Estimated by a model fitted to DFT

According to ML-HSE06, migration of the Ti interstitial in tetragonal zirconium oxide (P4<sub>2</sub>/nmc) (tetragonal, +1 charge state) has a migration barrier of 2.17 eV.